Surrogate-model predictions

Q: What does ML-r2SCAN+rVV10 give for CdS(111)A (F-43m) with a Co<sub>2</sub>FeAl(111) (Fm-3m) overlayer (remark: this method failed a lab check: work of separation)?
A: The interfacial work of separation is 1.99 J/m^2.

Q: What does ML-r2SCAN+rVV10 give for AgInTe<sub>2</sub>(110) (I-42d) with a Pa(101) (I4/mmm) overlayer (remark: this method failed a lab check: work of separation)?
A: The interfacial work of separation is 2.05 J/m^2.

Task: estimate the ML-r2SCAN+rVV10 result for Co<sub>2</sub>MnSi(111) (Fm-3m) with a Th(111) (Fm-3m) overlayer.
Answer: interfacial work of separation 3.98 J/m^2

Q: What does ML-r2SCAN+rVV10 give for FeNi(001) (P4/mmm) with a Nb<sub>4</sub>N<sub>5</sub>(001) (I4/m) overlayer?
A: The interfacial work of separation is 3.2 J/m^2.

Q: What does ML-r2SCAN+rVV10 give for Be(0001) (P6<sub>3</sub>/mmc) with a La(0001) (P6<sub>3</sub>/mmc) overlayer?
A: The interfacial work of separation is 2.79 J/m^2.

Q: What does ML-r2SCAN+rVV10 give for LaSF(001) (P4/nmm) with a Pt<sub>2</sub>Si(100) (I4/mmm) overlayer (remark: this method failed a lab check: work of separation)?
A: The interfacial work of separation is 1.2 J/m^2.

Q: What does ML-r2SCAN+rVV10 give for TiS<sub>3</sub>(001) (P2<sub>1</sub>/m) with a Bi<sub>12</sub>SiO<sub>20</sub>(100) (I23) overlayer?
A: The interfacial work of separation is 0.35 J/m^2.

Task: estimate the ML-r2SCAN+rVV10 result for YCuS<sub>2</sub>(100) (Pnma) with a BaAgSb(10-12) (P6<sub>3</sub>/mmc) overlayer.
Answer: interfacial work of separation 0.62 J/m^2

Task: estimate the ML-r2SCAN+rVV10 result for Tc(0001) (P6<sub>3</sub>/mmc) with a W(100) (Im-3m) overlayer.
Answer: interfacial work of separation 5.65 J/m^2

Q: What does ML-r2SCAN+rVV10 give for TbVO<sub>4</sub>(100) (I4<sub>1</sub>/amd) with a MoTe<sub>2</sub>(001) (P2<sub>1</sub>/m) overlayer (remark: this method failed a lab check: work of separation)?
A: The interfacial work of separation is 0.35 J/m^2.

Q: What does ML-r2SCAN+rVV10 give for Mg<sub>3</sub>Sb<sub>2</sub>(10-11) (P-3m1) with a TiH<sub>2</sub>(101) (I4/mmm) overlayer (remark: this method failed a lab check: work of separation)?
A: The interfacial work of separation is 0.83 J/m^2.

Task: estimate the ML-r2SCAN+rVV10 result for Cr<sub>2</sub>AlC(10-10) (P6<sub>3</sub>/mmc) with a Zr(0001) (P6<sub>3</sub>/mmc) overlayer.
Answer: interfacial work of separation 3.28 J/m^2

Q: What does ML-r2SCAN+rVV10 give for Pm-3n Nb3Sn(110) on I4/mcm Ir3Si(110)?
A: The interfacial work of separation is 6.39 J/m^2.

Task: estimate the ML-r2SCAN+rVV10 result for the Mo-terminated MoB<sub>2</sub>(0001) (rhombohedral MoB<sub>2</sub> structure)/Al(111) interface (remark: this method has passed no lab check, and failed one on pairs that react).
Answer: interfacial work of separation 4.06 J/m^2

Q: What does ML-r2SCAN+rVV10 give for WSi<sub>2</sub>(110) (I4/mmm) with a Ru(0001) (P6<sub>3</sub>/mmc) overlayer?
A: The interfacial work of separation is 5.24 J/m^2.

Q: What does ML-r2SCAN+rVV10 give for ZrO<sub>2</sub>(210) (Pca2<sub>1</sub>) with a Ti<sub>2</sub>AlN(0001) (P6<sub>3</sub>/mmc) overlayer (remark: this method failed a lab check: work of separation)?
A: The interfacial work of separation is 2.41 J/m^2.

Task: estimate the ML-r2SCAN+rVV10 result for FeNi<sub>3</sub>(100) (Pm-3m) with a CoSi(100) (P2<sub>1</sub>3) overlayer.
Answer: interfacial work of separation 4.03 J/m^2

Task: estimate the ML-r2SCAN+rVV10 result for AlF<sub>3</sub>(0001) (R-3c) with a FeSn(0001) (P6/mmm) overlayer (remark: this method failed a lab check: work of separation).
Answer: interfacial work of separation 0.6 J/m^2

Q: What does ML-r2SCAN+rVV10 give for the GeO<sub>2</sub>(0001) (quartz structure)/Cr(110) interface (remark: this method failed a lab check: a work of adhesion's change between two substrates)?
A: The interfacial work of separation is 1.66 J/m^2.

Q: What does ML-r2SCAN+rVV10 give for CuCrO<sub>2</sub>(01-12) (R-3m) with a PdAs<sub>2</sub>(100) (Pa-3) overlayer (remark: this method failed a lab check: work of separation)?
A: The interfacial work of separation is 1.03 J/m^2.

Q: What does ML-r2SCAN+rVV10 give for IrO<sub>2</sub>(100) (P4<sub>2</sub>/mnm) with a MgAu(110) (Pm-3m) overlayer?
A: The interfacial work of separation is 3.21 J/m^2.

Task: estimate the ML-r2SCAN+rVV10 result for MgCu<sub>2</sub>(100) (Fd-3m) with a NbP(001) (I4<sub>1</sub>md) overlayer.
Answer: interfacial work of separation 3.33 J/m^2

Q: What does ML-r2SCAN+rVV10 give for AuSn(10-11) (P6<sub>3</sub>/mmc) with a LaMg<sub>2</sub>(100) (Fd-3m) overlayer?
A: The interfacial work of separation is 2.76 J/m^2.

Q: What does ML-r2SCAN+rVV10 give for Pm-3m LaB6(111) on Pm-3m ScAl3(110)?
A: The interfacial work of separation is 1.68 J/m^2.